Compound; Symmetry; Case; Theory; Remark; Result
orthorhombic cesium erbium copper selenide CsEr₂CuSe₄(010) surface; Cmcm, no. 63; -; ML-r2SCAN; -; surface energy 0.37 J m⁻²
orthorhombic cesium copper hafnium sulfide CsCuHfS₃; Cmcm, no. 63; -; ML-r2SCAN; -; hole effective mass mp* 0.70 m_0
orthorhombic strontium zirconium titanium oxide Sr₄ZrTi₃O₁₂(001) surface; Cmmm, no. 65; -; ML-r2SCAN+rVV10; -; surface energy 1.43 J m⁻²
monoclinic SrAsN; P2₁/m, no. 11; -; ML-HSE06; -; predicted energy gap 0.00 eV
tetragonal lanthanum oxyfluoride; P4/nmm, no. 129; N substituting for O; ML-r2SCAN with HSE06 band edges; further charges may be stable; acceptor ionization energy (0/−) 2.20 eV
Si0.3125Ge0.6875/Si0.8125Ge0.1875 on Si0.5Ge0.5(001); -; -; ML-HSE06 with spin–orbit coupling; this method failed a lab check; Ev(Si₀.₃₁₂₅Ge₀.₆₈₇₅) - Ev(Si₀.₈₁₂₅Ge₀.₁₈₇₅) 0.37 eV
AcO_x-inserted amorphous SiO₂/HfO₂; -; -; ML-r2SCAN; "a learned potential made the glass; this method failed a lab check; the HfO2 is largely crystalline"; threshold-voltage change (ΔVTH) -0.599 V
monoclinic K₄FeSi₂O₇; Cc, no. 9; -; ML-r2SCAN+U, with HSE06's ε∞; -; total (electronic + ionic) dielectric constant 8.0
rhombohedral Ge₅O(AsO₄)₆; R3̄c, no. 167; -; ML-r2SCAN+rVV10; -; electron effective mass 0.45 m_0
monoclinic titanium hafnium bismuth nitride Ti₂₉Hf₆BiN₄(001) surface; P2/m, no. 10; -; ML-RPBE; -; DFT (RPBE) adsorption energy for H* -1.07 eV
orthorhombic bismuth lutetium oxide BiLuO₃; Pnma, no. 62; -; ML-r2SCAN; -; lattice contribution to the thermal conductivity at 300 K (directional average, single isotope per element, r2SCAN + BTE) 3.4 W/mK
rhombohedral vanadium molybdenum oxide V₃MoO₆; R3, no. 146; -; ML-r2SCAN+U+rVV10; without LO-TO splitting; maximum zone-center phonon frequency (no LO-TO splitting) 646 1/cm